ScPt/SiGe(110) Schottky contact by ML-r²SCAN with HSE06 band edges (remark: this method failed a lab check) → n-type Schottky barrier 0.6 eV
Nb3Pb/InGaP2(110) Schottky contact by ML-r²SCAN with HSE06 band edges (remark: this method failed a lab check) → n-type Schottky barrier 0.9 eV
YAu/InAlP2(110) Schottky contact by ML-r²SCAN with HSE06 band edges (remark: this method failed a lab check) → n-type Schottky barrier 0.9 eV
TaPt2 on Ge(111) by ML-r²SCAN with HSE06 band edges (remark: this method failed a lab check) → n-type Schottky barrier 0.7 eV